At the ML-DFT (r2SCAN) level, crystalline Ti3WN4 on top of a-HfO2 (remark: a learned potential made the glass) shows an unrelaxed work of adhesion of 2.03 J m-2.
At the ML-DFT (r2SCAN) level, monoclinic Pd8Ga2B (C2/m, monoclinic) shows a predicted bandgap of 0.00 eV.
At the ML-hybrid DFT (HSE06) level, orthorhombic Nd3Mg16P3O17 (Aea2, orthorhombic) (remark: 4f levels left out) shows a predicted bandgap of 1.55 eV.
At the ML-r2SCAN+rVV10 with HSE06 band edges level, InSe(0001) [P63/mmc] covered by tetragonal SrNb4O6(001) (remark: this method failed a lab check) shows an electron barrier height of -0.28 eV.
According to ML-r2SCAN+rVV10, amorphous 55.2ZnO–16.6In2O3–22.1SnO2–6.1Al2O3 (mol%) (remark: a learned potential made the glass) has an energy of formation of -1.84 eV/atom.
According to ML-DFT (r2SCAN), a (0 0 1)-oriented monoclinic BaSc2F8 surface (P21, monoclinic) has a surface energy of 0.47 J m-2.
According to ML-DFT (r2SCAN), Pd5Si2F2 (P1) has an enthalpy of formation of -1.12 eV/atom.
According to ML-hybrid DFT (HSE06), MoTeO6 (Pc) has a predicted bandgap of 3.07 eV.